La2Se3 in Pnma, neutral Se vacancy, Se-rich; ML-DFT-r2SCAN; ΔEf 3.3 eV
OsO2 in Pa-3, neutral O vacancy, O-rich; ML-DFT-r2SCAN; ΔEf 4.3 eV
antiperovskite Mg3SbN, neutral N vacancy (V_{N}), N-rich chemical potentials; ML-r²SCAN+rVV10; ΔEf 3.7 eV
LaGaRh in Pnma, neutral La vacancy (V_{La}), La-rich chemical potentials; ML-DFT-r2SCAN; ΔEf 3.1 eV
PtNbO3 in C2/m, neutral Nb vacancy (V_{Nb}), Nb-rich chemical potentials; ML-DFT-r2SCAN; ΔEf 6.8 eV
Sr2ZrTi2O8 in C2, neutral Ti vacancy, Ti-rich; ML-DFT-r2SCAN; ΔEf 13.7 eV
La3PtCl3 in I4132, neutral La vacancy, La-rich; ML-r²SCAN+rVV10; ΔEf 2.7 eV
LiRa3Ru2O9 in Cmcm, neutral O vacancy (V_{O}), O-rich chemical potentials; ML-DFT-r2SCAN; ΔEf 1.8 eV
Na16In4GeTe12 in I23, neutral Ge vacancy (V_{Ge}), Ge-rich chemical potentials; ML-r²SCAN+rVV10; ΔEf 0.9 eV
Pr2Ru2O7 in Fd-3m, neutral O vacancy, O-rich; ML-DFT-r2SCAN; ΔEf 4.0 eV
Sr2Zn6Ge3 in P-62m, neutral Zn vacancy (V_{Zn}), Zn-rich chemical potentials; ML-DFT-r2SCAN; ΔEf 0.4 eV
Ho6HfTi42Al7Mo8 in P1, neutral Mo vacancy (V_{Mo}), Mo-rich chemical potentials; ML-DFT-r2SCAN; ΔEf 2.1 eV
LiSr2MnTe in P4/nmm, neutral Te vacancy (V_{Te}), Te-rich chemical potentials; ML-DFT-r2SCAN; ΔEf 4.4 eV
MgVO3 in Cmcm, neutral Mg vacancy (Vac_{Mg}), Mg-rich chemical potentials; ML-r²SCAN+U; ΔEf 6.1 eV
CsAl5Si3 in Cmcm, neutral Si vacancy (V_{Si}), Si-rich chemical potentials; ML-DFT-r2SCAN; ΔEf 1.4 eV
W2CoPt in I4/mmm, neutral Co vacancy (V_{Co}), Co-rich chemical potentials; ML-DFT-r2SCAN; ΔEf 2.3 eV
Y4N5 in Pbam, neutral N vacancy (V_{N}), N-rich chemical potentials; ML-DFT-r2SCAN; ΔEf -0.2 eV
Ca4Mo2N in I41/amd, neutral Mo vacancy (V_{Mo}), Mo-rich chemical potentials; ML-DFT-r2SCAN; ΔEf 1.7 eV
Fe2Al3 in P-3m1, neutral Fe vacancy, Fe-rich; ML-DFT-r2SCAN; ΔEf 1.1 eV
Al2TiN3 in P-3m1, neutral N vacancy, N-rich; ML-DFT-r2SCAN; ΔEf 3.7 eV
BeWO4 in I222, neutral W vacancy (V_{W}), W-rich chemical potentials; ML-DFT-r2SCAN; ΔEf 13.8 eV
SnSi31O64 in C2, neutral O vacancy (V_{O}), O-rich chemical potentials; ML-DFT-r2SCAN; ΔEf 3.2 eV
Be4HfN4 in C2/c, neutral N vacancy (V_{N}), N-rich chemical potentials; ML-DFT-r2SCAN; ΔEf 4.3 eV
BaPd2As2 in I4/mmm, neutral As vacancy (V_{As}), As-rich chemical potentials; ML-DFT-r2SCAN; ΔEf 1.6 eV